These calculated values have been blurred a little, so none is exact.

With the approximate HSE06 functional, the E_mig within the (0 0 1) plane for migration of the F interstitial in BN (boron nitride) (No. 194, hexagonal, -1 charge state) works out to about 0.32 eV.
In approximate r2SCAN, the migration barrier E_m in the [0 0 1] direction associated with migration of the Sb interstitial in HfZrO4 (HZO) (No. 7, ordered ferroelectric, -1 charge state) (remark: In r2SCAN a form with the displaced host atom further from the guest, or the host further rearranged, lies up to 0.4 eV below the lowest compact form) is about 0.82 eV.
In approximate r2SCAN, the migration energy (E_m) for three-dimensional transport associated with Zr migration by the interstitial mechanism in BN (F-43m, zinc-blende, charge +4) (remark: In r2SCAN a form with the displaced host atom further from the guest, or the host further rearranged, lies up to 0.6 eV below the lowest compact form) is about 3.90 eV.
Approximate HSE06 migration energy (E_m) for three-dimensional transport for migration of the Ru interstitial in Y2O3 (yttrium oxide) (No. 206, bixbyite, +1 charge state, unpaired electrons: 1) (remark: If the spin changes on the way, to 3 unpaired electrons, the barrier in r2SCAN could be as low as 2.10 eV; If the spin changes on the way, to 3 unpaired electrons, the barrier in HSE06 could be as low as 2.14 eV): 2.68 eV.
Result for migration of the Ag interstitial in AlN (aluminum nitride) (No. 186, wurtzite, +1 charge state), approximate HSE06 level, E_mig within the (0 0 1) plane: 1.37 eV.
Modelling migration of the Mn interstitial in AlN (aluminum nitride) (No. 186, wurtzite, +2 charge state, unpaired electrons: 5) with approximate HSE06, one finds that the E_mig within the (0 0 1) plane is 0.61 eV.
For migration of the Cr interstitial in YOF (yttrium oxyfluoride) (No. 166, rhombohedral, +3 charge state, unpaired electrons: 3) (remark: r2SCAN's barrier changed by +0.56 eV from the smaller supercell to the larger, so it may not be converged in the cell's size; In r2SCAN the search met a form with two or more host atoms on other elements' sites, 2.6 eV under the path's top), the E_mig within the (0 0 1) plane at the approximate HSE06 level of theory is 3.1 eV.
